Output of a DFT surrogate for known or invented materials (not first-principles results)

C12H10Cl4Hg2N4 (P-1) was studied in ML-r2SCAN+rVV10, where its effective mass of holes equals 4 m₀.

Within ML-HSE06 + spin-orbit coupling, the In0.25Al0.75Sb–Al0.3125Ga0.6875Sb heterointerface, pseudomorphic on GaSb(001) (remark: this method failed a lab check) is found to have a valence band step from Al0.3125Ga0.6875Sb to In0.25Al0.75Sb of -0.1 eV.

Within ML-r2SCAN+rVV10, amorphous Ti66Ta34 oxide (remark: a learned potential made the glass) is found to have a mass density ρm of 5.5 g/cm^3.

The (010) surface of Mn3O5F3 (Cc) (from the bulk band edges) was studied in ML-r2SCAN+U, where its E_vac − E_VBM equals 7.8 eV.

Within ML-DFT-LDA, HfNi3Cu2 (R3m) is found to have a K0 of 211 GPa.

Within ML-r2SCAN+U and HSE06, BaCrO(GaO3) (Pnma) is found to have an electronic dielectric constant of 3.9.

A B(Ge) center in Ag2BeGeSe4 (I-4) was studied in ML-r2SCAN with HSE06 band edges (remark: further charges may be stable), where its (-1/0) thermodynamic transition level above the valence band edge equals 0.1 eV.

CaRhO4 (Pbcm) was studied in ML-HSE, where its estimated E_gap equals 0.8 eV.

Ba7In6Sn3Rh6 (Cmcm) was studied in ML-r2SCAN, quasi-harmonic to first order, where its αV/3 at 300 K (r2SCAN) equals 15 ppm/K.

Within ML-r²SCAN, Ca2RhRuO6 (P21/c) is found to have an electron effective mass m* of 1.7 m₀.

Within ML-HSE, Hg4TePd2O10 (Imma) is found to have an electronic dielectric constant of 5.9.

Within ML-r²SCAN, a V(Ir) (q = 0) center in Ir3In5 (C2/c) (Ir-rich growth conditions) is found to have a defect formation energy of 0.3 eV.